Estimated by a model fitted to DFT

Task: estimate the surrogate r2SCAN+rVV10 result for Fm-3m Pb(111) on Immm V3B4(112).
Answer: work of separation 1.88 J/m²

Task: estimate the surrogate r2SCAN+rVV10 result for rhombohedral Pd₂₀Te₇(011̄2) on top of fcc Al(100).
Answer: work of separation 3.25 J/m²

Q: What does surrogate r2SCAN+rVV10 give for P4/mmm CoPt(100) on Ia-3 Dy2O3(110) (remark: this method failed a lab check: work of separation)?
A: The work of separation is 2.17 J/m².

Task: estimate the surrogate r2SCAN+rVV10 result for R-3m HgIn(01-12) on P-3m1 TiS2(0001) (remark: this method failed a lab check: work of separation).
Answer: work of separation 0.75 J/m²

Task: estimate the surrogate r2SCAN+rVV10 result for P6/mmm AlB2(0001) on Fm-3m Li2Te(111) (remark: this method failed a lab check: work of separation).
Answer: work of separation 0.51 J/m²

Task: estimate the surrogate r2SCAN+rVV10 result for Pm-3m KZnF3(100) on Fm-3m PbSe(100).
Answer: work of separation 0.47 J/m²

Q: What does surrogate r2SCAN+rVV10 give for L21 Co₂MnAl(100) on top of perovskite Ti₃AlC(100)?
A: The work of separation is 5.21 J/m².

Task: estimate the surrogate r2SCAN+rVV10 result for B2 YAg(111) on top of cubic HfB₁₂(111).
Answer: work of separation 3.88 J/m²

Task: estimate the surrogate r2SCAN+rVV10 result for cubic HfC(100) on top of rhombohedral TlBiTe₂(0001) (remark: this method failed a lab check: work of separation).
Answer: work of separation 0.46 J/m²

Q: What does surrogate r2SCAN+rVV10 give for tetragonal MoSi₂(110) on top of monoclinic Cu₂SiSe₃(010) (remark: this method failed a lab check: work of separation)?
A: The work of separation is 1.48 J/m².

Task: estimate the surrogate r2SCAN+rVV10 result for cubic PbTe(100) on top of PbFCl-type LaSF(001).
Answer: work of separation 0.38 J/m²

Task: estimate the surrogate r2SCAN+rVV10 result for tetragonal Ni₂B(101) on top of monoclinic Nb₂O₅(001) (remark: this method failed a lab check: work of separation).
Answer: work of separation 1.46 J/m²

Q: What does surrogate r2SCAN+rVV10 give for cubic SrHg(111) on top of tetragonal CdAs₂(110) (remark: this method failed a lab check: work of separation)?
A: The work of separation is 1.5 J/m².

Task: estimate the surrogate r2SCAN+rVV10 result for C15 YRh₂(100) on top of tetragonal Cr₅B₃(001).
Answer: work of separation 4.47 J/m²

Task: estimate the surrogate r2SCAN+rVV10 result for P4/mbm Hf3Ge2(110) on P-6m2 WC(10-11).
Answer: work of separation 4.27 J/m²

Task: estimate the surrogate r2SCAN+rVV10 result for tetragonal V₃B₂(100) on top of monoclinic La₂Si₂O₇(001) (remark: this method failed a lab check: work of separation).
Answer: work of separation 1.91 J/m²

Task: estimate the surrogate r2SCAN+rVV10 result for P21/m Nb2Se3(10-1) on P63mc CdS(11-20) (remark: this method failed a lab check: work of separation).
Answer: work of separation 0.36 J/m²

Task: estimate the surrogate r2SCAN+rVV10 result for half-Heusler HoNiSb(110) on top of cubic Rb₂Te(110).
Answer: work of separation 0.84 J/m²

Task: estimate the surrogate r2SCAN+rVV10 result for a film of Sb(0001) on Mg-terminated KMgF₃(001) (remark: this method failed a lab check: a work of adhesion's change between two substrates).
Answer: work of separation 0.22 J/m²

Q: What does surrogate r2SCAN+rVV10 give for α-Ga(111) on top of tetragonal Ni₂B(110)?
A: The work of separation is 3.76 J/m².

Q: What does surrogate r2SCAN+rVV10 give for monoclinic Cu₂GeS₃(010) on top of vacancy-ordered double perovskite Cs₂ZrCl₆(110)?
A: The work of separation is 0.28 J/m².

Q: What does surrogate r2SCAN+rVV10 give for fluorite-type PrH₂(111) on top of fcc Au(111)?
A: The work of separation is 2.1 J/m².

Q: What does surrogate r2SCAN+rVV10 give for Pm-3m YPt3(100) on Cmcm ZrSi2(001)?
A: The work of separation is 4.32 J/m².

Task: estimate the surrogate r2SCAN+rVV10 result for cubic MgRh₂O₄(111) on top of hexagonal Al₅C₃N(0001).
Answer: work of separation 2.16 J/m²